Estimates, from a fitted model

# ML-estimated enthalpy of formation [eV/atom]; ML-estimated CTE [10⁻⁶/K]; ML-estimated Debye characteristic temperature [K]; ML-estimated bulk modulus [GPa]; ML-estimated rigidity [GPa]
SrScSiO4F: -3.7, 8.8, 535, 109, 60
TiIr2: -0.64, 8.0, 344, 272, 136
NaLaTiO4: -3.3, 12.4, 475, 109, 58
Ba0.45Mg2.55N1.95: -0.9, 11.1, 571, 97, 70
ZnN6: 0.52, 27.5, 256, 19.2, 9.5
NdIO: -3.0, 17.8, 203, 39.0, 23.1
PrAgF4: -3.3, 18.1, 282, 77, 26.4
iron monoantimonide: -0.08, 15.3, 315, 84, 57
RhGaO3: -1.6, 7.4, 513, 231, 93
Rb3N: 0.08, 39.9, 103, 10.1, 3.31
H2Cu: 0.13, 20.2, 412, 60, 28.5
Fe2.46Li0.2813Mg0.0087O4 (space group Fd-3m): -1.8, 9.5, 555, 176, 62
Gd3SiClO6: -3.6, 9.4, 375, 115, 54
Zn2Sb3Pb2F27: -2.2, 19.1, 251, 29.3, 18.6
Ba3W2N6: -1.0, 11.3, 252, 83, 34.7
cubic Sr0.69Cd0.31F2 (space group Fm-3m): -3.6, 17.8, 345, 74, 33.3
Al2Mo: -0.29, 9.8, 530, 157, 94
Sc2CuPd4: -0.76, 13.9, 301, 140, 52
CaO6: -0.8, 24.7, 310, 24.5, 12.9
TmSn3WIO7: -2.0, 13.5, 215, 38.9, 22.4
Rb8Sb2H6N6O19: -1.0, 33.6, 217, 20.5, 9.9
SrP3: -0.73, 11.4, 301, 47.8, 27.1
Ca2ZnO3: -2.8, 12.6, 523, 114, 64
K5ReN4: -0.39, 28.7, 238, 30.7, 13.3
Cu5Tl2: 0.09, 21.9, 215, 93, 27.8
Co3Al: -0.25, 12.0, 418, 170, 64
PrGa6Fe6: -0.31, 13.2, 372, 118, 61
NdAgSO: -2.1, 13.4, 282, 83, 39.5
CsClO2H2: -1.1, 38.6, 160, 13.2, 5.2
Ga1.2Fe0.8S3O19.75H15.5: -1.3, 19.5, 399, 30.5, 16.9
LiN: -0.33, 29.0, 576, 47.1, 36.8
AlCu3S4: -0.63, 7.6, 311, 88, 23.9